Surrogate-model predictions

| compound | functional | remark | result |
|---|---|---|---|
| orthorhombic TiGe2(111) on top of cubic TmAu(100) | ML-r2SCAN+rVV10 | - | work per unit area to separate the interface into two free surfaces 2.78 J/m² |
| tetragonal FePt(001) on top of cubic YPd3(111) | ML-r2SCAN+rVV10 | - | work per unit area to separate the interface into two free surfaces 3.33 J/m² |
| cubic ZrRh3(110) on top of tetragonal ScVO4(101) | ML-r2SCAN+rVV10 | this method failed a lab check: work of separation | work per unit area to separate the interface into two free surfaces 2.08 J/m² |
| Sr(001) deposited on YB-terminated YB2(11−21) (aluminium diboride structure) | ML-r2SCAN+rVV10 | this method has passed no lab check, and failed one on pairs that react | reversible work per unit area to separate the interface into two free surfaces 1.59 J/m² |
| hexagonal PtSn(10-10) on top of tetragonal LaOCl(001) | ML-r2SCAN+rVV10 | this method failed a lab check: work of separation | work per unit area to separate the interface into two free surfaces 0.28 J/m² |
| orthorhombic Pd7Se4(110) on top of tetragonal ZnGeP2(101) | ML-r2SCAN+rVV10 | this method failed a lab check: work of separation | work per unit area to separate the interface into two free surfaces 1.77 J/m² |
| body-centered cubic Nb(111) on top of orthorhombic InS(101) | ML-r2SCAN+rVV10 | this method failed a lab check: work of separation | work per unit area to separate the interface into two free surfaces 3.09 J/m² |
| body-centered cubic Mo(110) on top of orthorhombic SrSn(001) | ML-r2SCAN+rVV10 | - | work per unit area to separate the interface into two free surfaces 2.07 J/m² |
| Sn(100) deposited on BaSO4(100) (baryte structure) | ML-r2SCAN+rVV10 | this method failed a lab check: a work of adhesion's change between two substrates | reversible work per unit area to separate the interface into two free surfaces 0.37 J/m² |
| trigonal CaCd2As2(0001) on top of cubic InAs(111)A | ML-r2SCAN+rVV10 | - | work per unit area to separate the interface into two free surfaces 0.7 J/m² |
| γ-Ni(100) on top of tetragonal Ti2N(111) | ML-r2SCAN+rVV10 | - | work per unit area to separate the interface into two free surfaces 4.63 J/m² |
| hexagonal LaCu2(0001) on top of rhombohedral LaAlO3(01-12) | ML-r2SCAN+rVV10 | this method failed a lab check: work of separation | work per unit area to separate the interface into two free surfaces 1.23 J/m² |
| P-6m2 WC(10-10) on R-3m Th3N4(01-15) | ML-r2SCAN+rVV10 | this method failed a lab check: work of separation | work per unit area to separate the interface into two free surfaces 2.13 J/m² |
| tetragonal ZrSiS(001) on top of tetragonal YSi2(101) | ML-r2SCAN+rVV10 | - | work per unit area to separate the interface into two free surfaces 0.95 J/m² |
| Fdd2 Y3Ge5(010) on Im-3m Nb(110) | ML-r2SCAN+rVV10 | - | work per unit area to separate the interface into two free surfaces 2.97 J/m² |
| Fmmm Cs2P3(001) on P-31m Li2ZrF6(10-10) | ML-r2SCAN+rVV10 | - | work per unit area to separate the interface into two free surfaces 0.18 J/m² |
| Pd(111) on BiOCl(001) (matlockite structure) | ML-r2SCAN+rVV10 | this method failed a lab check: a work of adhesion's change between two substrates | reversible work per unit area to separate the interface into two free surfaces 0.6 J/m² |
| Be(0001) deposited on Si-terminated Mo5Si3(110) (W5Si3 structure) | ML-r2SCAN+rVV10 | this method has passed no lab check, and failed one on pairs that react | reversible work per unit area to separate the interface into two free surfaces 2.26 J/m² |
| cubic HfO2(111) on top of orthorhombic CuSbS2(001) | ML-r2SCAN+rVV10 | - | work per unit area to separate the interface into two free surfaces 0.52 J/m² |
| Cmcm YSi(001) on Pnma Cr3C(001) | ML-r2SCAN+rVV10 | - | work per unit area to separate the interface into two free surfaces 3.42 J/m² |
| hexagonal TaSi2(10-11) on top of CsCl-type ErMg(111) | ML-r2SCAN+rVV10 | - | work per unit area to separate the interface into two free surfaces 3.1 J/m² |
| cubic SrHg(100) on top of α-Ga(111) | ML-r2SCAN+rVV10 | - | work per unit area to separate the interface into two free surfaces 1.93 J/m² |
| α-Co2Si(101) on top of orthorhombic BaZnOS(110) | ML-r2SCAN+rVV10 | this method failed a lab check: work of separation | work per unit area to separate the interface into two free surfaces 1.95 J/m² |
| P-3m1 PtSe2(0001) on Cmcm Fe3Al2Si4(010) | ML-r2SCAN+rVV10 | - | work per unit area to separate the interface into two free surfaces 1.15 J/m² |